YbPd(110) on a VNi₃(101) substrate was studied in ML-r2SCAN+rVV10 (remark: this method failed a lab check), where its interfacial work of separation equals 3.46 J/m^2.

amorphous As₂₉Ge₇Te₆₄ was studied in ML-r2SCAN+rVV10 (remark: a learned potential made the glass), where its E equals 19.4 GPa.

Fm-3m KBr(100) on P42/nmc ZrO2(100) was studied in ML-r2SCAN+rVV10 with HSE06 band edges, where its VBO (film relative to the substrate) equals 0.18 eV.

Within ML-HSE, Al on Mg's site in CuMg2GaSe4 (space group I-42m) (remark: further charges may be stable) is found to have a (+/0) level relative to the valence band maximum of 2.21 eV.

Within ML-r2SCAN+rVV10, CaTiN₂ (space group No. 129) is found to have an average lattice thermal conductivity κL at 300 K without isotope scattering (Boltzmann transport equation, r2SCAN) of 11.1 W/m·K.

Within ML-GGA-PBEsol, a (301)-oriented surface of FeSi (space group No. 62) is found to have a surface energy of 2.57 J/m^2.

Within ML-r2SCAN on a learned potential's paths, migration of the oxygen vacancy in SrNbSbO₆ (space group No. 163) (ion charge: -2, path: the easiest) is found to have a barrier height for migration of 1.07 eV.

La₂Ga₂C₃ (space group No. 14) was studied in ML-r²SCAN, where its predicted band gap Eg equals 0.00 eV.

Within ML-r²SCAN, a (110)-oriented surface of Ag₃MoTe₄ (space group No. 215) is found to have a surface energy of 0.28 J/m^2.

Within ML-r2SCAN+rVV10, HfSe₃ in bilayer form (remark: this method failed a lab check) is found to have a work of adhesion of 0.339 J/m^2.

Within ML-r2SCAN+rVV10 with HSE06 band edges, GdAlO₃(100)/RhF₃(01-12) (remark: 4f levels left out) is found to have a VBO (film relative to the substrate) of -0.22 eV.

Within ML-r2SCAN+rVV10, the (100) surface of Sc8Sb2TeSeBr8 (space group P2/c) is found to have a work function φ of 3.70 eV.

Within ML-r2SCAN+rVV10, amorphous 61In₂O₃–39Ta₂O₅ (mol%) (remark: a learned potential made the glass) is found to have an E of 102 GPa.

Nb3V3In4SiC3 (space group I-4) was studied in ML-r²SCAN, where its bare plasma frequency ωpl equals 2.45 eV.

Migration of the zirconium vacancy in Cu₃ZrO₄ (space group No. 15) (ion charge: 2, path: the easiest) was studied in ML-HSE06 on a learned potential's paths, where its barrier height for migration equals 1.96 eV.

A (001)-oriented surface of TiCu₁₄Si (space group No. 47) was studied in ML-GGA-PBEsol, where its work function φ equals 4.69 eV.

P₂₈S₅ (space group No. 7) was studied in ML-r2SCAN+rVV10, where its hole mass equals 1.48 m_0.

Within ML-r²SCAN, amorphous Sr45Si34Al13Mg8 oxide (remark: a learned potential made the glass) is found to have a predicted band gap Eg including band-tail states of 4.12 eV.

YScO₃(110)/ScAl₃N₄(010) [wurtzite (11-20)] was studied in ML-r2SCAN+rVV10 with HSE06 band edges, where its VBO (film relative to the substrate) equals -1.17 eV.

Within ML-r2SCAN+U and HSE06, Ge₃AsPO₈ (space group No. 14) is found to have a static dielectric constant ε0 of 7.5.

Within ML-r²SCAN, HfSi2 on diamond(111) is found to have a specific interface energy γi of 2.68 J/m^2.

C₅HN₇ (space group No. 14) was studied in ML-GW (G0W0 from r2SCAN), where its predicted band gap Eg equals 5.63 eV.

Cr3SeBr7 (space group P42/n) was studied in ML-r2SCAN+U+rVV10, where its formation enthalpy equals -0.92 eV/atom.

LaYSn₆Te₄ (space group No. 5) was studied in ML-r2SCAN+D4, where its shear modulus of elasticity equals 22.3 GPa.

A dilute Al solute in La (space group No. 191) was studied in ML-r²SCAN, where its solution energy E_sol (elemental solute reference) equals -0.66 eV.

amorphous 65SiO₂–28MgO–7TiO₂ (mol%) was studied in ML-HSE (remark: a learned potential made the glass), where its predicted band gap Eg including band-tail states equals 4.58 eV.

Na3HfO4·3H2O (space group R3) was studied in ML-r²SCAN, where its static dielectric constant ε0 equals 8.7.

amorphous Al₂O₃ with a Re₃Ir metal gate was studied in ML-r²SCAN (remark: a learned potential made the glass; this method failed a lab check), where its WF_eff equals 4.50 eV.

Within ML-r²SCAN, amorphous HfO₂ with a Zr₃Pd metal gate (remark: a learned potential made the glass) is found to have an unrelaxed work of adhesion of 3.48 J/m^2.

Within ML-r²SCAN, the Ca/4H-SiC(0001) metal-semiconductor junction is found to have a specific interface energy γi of 1.09 J/m^2.

Within ML-r²SCAN, Mg₁₇Al₁₁Sn (space group No. 8) is found to have a formation enthalpy of 0.00 eV/atom.

the CdSe/CdS₀.₃₇₅Te₀.₆₂₅ heterojunction on CdTe(001) was studied in ML-HSE06+SOC (remark: this method failed a lab check), where its VBO (first layer relative to the second layer) equals -0.29 eV.